Cs2Pa3PuO12 (R-3m) by ML-HSE06 => predicted Eg 2.8 eV
Cr3Sn2Se8 (C2/m) by ML-r²SCAN => heat of formation -0.6 eV/atom
interface between Rh(001) and V2C(111) by ML-r2SCAN+rVV10 (remark: this method failed a lab check) => interfacial cleavage energy 4.9 J/m²
LiHgTeI (Pna21) by ML-r²SCAN => G-modulus 6 GPa
ThMo6Te8 (R-3) by ML-r²SCAN => effective mass (holes) 1.1 m0
Sc3Ga7Pd6Rh2 (P4/mmm), (210) surface by ML-r²SCAN => work function Φ 4.2 eV
interface between HfSi and AlGaN2(0001) by ML-r2SCAN with HSE06 band edges (remark: this method failed a lab check) => n-SBH 1.4 eV
HfGa2 (P6_3/mmc) by ML-r2SCAN+rVV10 => heat of formation -0.5 eV/atom
In5Mg2Sn2 (C2/m) by ML-r²SCAN => incompressibility 42 GPa
rock-salt AlN, C-on-N substitution by ML-HSE06 (remark: further charges may be stable) => donor level (+/0) above Ev 0.5 eV
Al(110) (Fm-3m)/RbHoS2(10-14) (R-3m), fit 2 by ML-r2SCAN+rVV10 with HSE06 band edges (remark: this method failed a lab check; 4f levels left out) => n-SBH 0.7 eV
junction between InAsP (P content 50%) and GaAsSb (Sb content 37.5%), coherently strained to (001)-oriented InP by ML-HSE06 + spin-orbit coupling (remark: this method failed a lab check) => electron barrier from InAs0.5P0.5 into GaAs0.625Sb0.375 0.3 eV
Sn2Ge (P-62m), (11-21) surface by ML-RPBE => DFT (RPBE) adsorption energy for O* 0.3 eV
PtPAs (Pca21), (010) surface by ML-r²SCAN => E_vac − E_VBM 5.4 eV
Fe (Im-3m), dilute-limit Ir incorporation by ML-r²SCAN => enthalpy of dissolution of the solute from its elemental form -0.1 eV
Tl2PbBiIn3S8 (P4/n) by ML-r²SCAN => ε∞ (r2SCAN) 8